These notes report only estimates from a machine-learned model of what the named methods would give, not calculations or measurements. Some random noise has been added.

For the neutral-pair binding energy (positive when the pair is more stable than its separate neutral parts) for the Sb-on-S substitution as a nearest neighbour of an empty W lattice site in monolayer WS2, the surrogate HSE06 value is 1.2 eV.
The defect-defect binding energy obtained with surrogate HSE06 for the Cu_Sc substitutional defect and one S atom in place of a host O atom side by side in Sc2O3 (remark: all defects neutral) is 1.2 eV.
Applied to the nearest-neighbour configuration of one H atom in an interstitial position and the Fe-on-Zn substitution in ZnSe (remark: all defects neutral), surrogate HSE06 gives the defect-pair binding energy as 1.81 eV.
For the nearest-neighbour configuration of a vacant O site and one Au atom in place of a host Hf atom in monoclinic HfO2, surrogate HSE06 gives the neutral-pair binding energy (positive when the pair is more stable than its separate neutral parts) as about 6.05 eV.
Surrogate HSE06 predicts the pair binding strength (energy by which the neutral pair lies below its separate neutral constituents) for an added Au atom on top of the layer adjacent to a single Mo adatom in monolayer WSe2 to be 2.61 eV.
With surrogate HSE06, the pair binding energy (energy of the isolated neutral defects minus that of the neutral pair) for the first-neighbour pair formed by the Sb-on-C substitution and an extra Sc atom between lattice sites in SiC (F-43m) is -0.1 eV.
For an empty Ga lattice site in InGaZnO4 (P2/m) after capturing one Pt atom in an interstitial position, surrogate HSE06 gives the binding energy (neutral pair relative to its separate neutral parts, positive if bound) as 7.15 eV.
The entry for the Au_Zn substitutional defect with a single Mn atom replacing Zn as its nearest neighbour in ZnS (remark: all defects neutral) records the surrogate HSE06 pair binding energy as 3.73 eV.
Q: What is the surrogate HSE06 neutral-pair binding energy (positive when the pair is more stable than its separate neutral parts) for an interstitial Fe atom in the first coordination shell of Sc at an interstitial site in CeO2 (Fm-3m)? A: about 0.9 eV.
